Rough figures, taken from calculations and perturbed at random

ordered crystalline IGZO [P2/m], migration of the vanadium interstitial, q = +2, unpaired electrons: 3
functional: approximate DFT-r2SCAN
remark: In r2SCAN a form with the displaced host atom further from the guest, or the host further rearranged, lies up to 0.3 eV below the lowest compact form; At the lowest form or the saddle a carrier is only weakly bound, and spreads over much of the supercell
[0 1 0] migration barrier: 1.22 eV

hcp cobalt [P63/mmc], migration of the hydrogen interstitial
functional: approximate DFT-r2SCAN
Em (3D): 0.84 eV

silicon-I, bismuth-silicon pair (Bi_Si–Si_i)
functional: approximate DFT-HSE06
E_bind (positive means attraction) for Fermi energy at the conduction band edge: 0.65 eV

ferroelectric orthorhombic hafnia, titanium-vacancy pair (Ti_Hf–V_O)
functional: approximate DFT-HSE06
charge-state transition level (-/2-) referenced to the VBM: 5.28 eV

quartz (silica) [P3221], fluorine-sulfur pair (F_O–S_O)
functional: approximate DFT-HSE06
remark: the host may rearrange around F_O–S_O(+2); S_O(+2) may not be converged; the host may rearrange around S_O(+2)
E_bind (positive means attraction) for Fermi energy at the valence band edge: -0.58 eV

cubic gallium arsenide, copper-nitrogen pair (Cu_Ga–N_As)
functional: approximate DFT-HSE06
acceptor ionization energy (0/-): -0.02 eV

HZO (HfZrO4) [Pc], lanthanum-vacancy pair (La_Hf–V_O), alloy with ordered site occupancy
functional: approximate DFT-HSE06
E_bind (positive means attraction) for neutral pair from neutral constituents: 3.5 eV

h-BN [P63/mmc], vacancy of B next to interstitial H
functional: approximate DFT-HSE06
remark: v_B can rearrange into a lower defect
E_bind (positive means attraction) for neutral pair from neutral constituents: 5.35 eV

hexagonal La2O3 [P-3m1], F on O's site next to Hf on La's site
functional: approximate DFT-HSE06
charge-state transition level (+/-) referenced to the VBM: 5 eV

calcium fluoride (CaF2) [Fm-3m], vacancy-fluorine pair (V_Ca–F_i)
functional: approximate DFT-HSE06
charge-state transition level (-/2-) referenced to the VBM: 3.06 eV

β-gallium(III) oxide [C2/m], hydrogen-oxygen pair (H_i–O_i)
functional: approximate DFT-HSE06
charge-state transition level (+/-) referenced to the VBM: 2.55 eV

antiferrodistortive STO, vacancy-vacancy pair (V_O–V_Ti)
functional: approximate DFT-HSE06
remark: sensitive to the host's soft mode; the perfect host can distort, which the reference lacks; the host may rearrange around v_O–v_Ti(+1)
charge-state transition level (+/2-) referenced to the VBM: 0.66 eV

romarchite (tin monoxide), nitrogen-vacancy pair (N_O–V_O)
functional: approximate DFT-HSE06
E_bind (positive means attraction) for (N_O-V_O) (q = +1) from N_O (q = -1) + V_O (q = +2): 0.16 eV

baddeleyite (zirconium dioxide), germanium-lanthanum pair (Ge_Zr–La_Zr)
functional: approximate DFT-HSE06
charge-state transition level (-/3-) referenced to the VBM: 4.77 eV

alpha-aluminum oxide [R-3c], carbon-magnesium pair (C_O–Mg_Al)
functional: approximate DFT-HSE06
remark: the host may rearrange around C_O–Mg_Al(+3); C_O(+4) may not be converged
E_bind (positive means attraction) for (C_O-Mg_Al) (q = +3) from C_O (q = +4) + Mg_Al (q = -1): 2.2 eV

cubic Y2O3 [Ia-3], Hf on Y's site next to interstitial H
functional: approximate DFT-HSE06
E_bind (positive means attraction) for neutral pair from neutral constituents: 3.92 eV

hafnium silicate (HfSiO4) [I41/amd], vacancy-vacancy pair (V_O–V_Si)
functional: approximate DFT-HSE06
remark: v_O–v_Si can rearrange into a lower defect; v_Si(-4) may not be converged; v_Si can rearrange into a lower defect
E_bind (positive means attraction) for (V_O-V_Si) (q = -3) from V_O (q = +1) + V_Si (q = -4): 3.2 eV

zirconium silicate (ZrSiO4) [I41/amd], vacancy-vacancy pair (V_O–V_O)
functional: approximate DFT-HSE06
E_bind (positive means attraction) for (V_O-V_O) (q = 0) from V_O (q = 0) + V_O (q = 0): 0.85 eV

α-quartz germania, aluminum-vacancy pair (Al_Ge–V_O)
functional: approximate DFT-HSE06
acceptor ionization energy (0/-): 3.59 eV

BeO [P63mc], Ni migration by the interstitial mechanism, wurtzite, charge +2, unpaired electrons: 2
functional: approximate DFT-r2SCAN
barrier to migration along the (0 0 1) plane: 1.56 eV

rhombohedral LAO, fluorine-vacancy pair (F_O–V_La)
functional: approximate DFT-HSE06
charge-state transition level (2+/+) referenced to the VBM: 0.47 eV

ordered zinc-blende SiGe [F-43m], migration of the oxygen interstitial, q = 0
functional: approximate DFT-r2SCAN
remark: The final single points moved r2SCAN's barrier by -0.16 eV, so it depends on the k-points, or on which electronic state a run finds
Em (3D): 1.85 eV

wurtzite aluminum nitride, gallium-zinc pair (Ga_Al–Zn_Al)
functional: approximate DFT-HSE06
E_bind (positive means attraction) for (Ga_Al-Zn_Al) (q = 0) from Ga_Al (q = 0) + Zn_Al (q = 0): -0.14 eV

bixbyite indium(III) oxide [Ia-3], titanium-zinc pair (Ti_In–Zn_In)
functional: approximate DFT-HSE06
E_bind (positive means attraction) for neutral pair from neutral constituents: 1.87 eV

Si3N4 [P63/m], Ga migration by the interstitial mechanism, β-phase, charge +1
functional: approximate DFT-HSE06
[0 0 1] migration barrier: 0.23 eV

SnO2 [P42/mnm], Ag migration by the interstitial mechanism, rutile, charge +1
functional: approximate DFT-HSE06
[0 0 1] migration barrier: 0.17 eV

bulk 2H-molybdenum disulphide [P63/mmc], migration of the hydrogen interstitial, q = -1
functional: approximate DFT-r2SCAN
barrier to migration along the (0 0 1) plane: 0.11 eV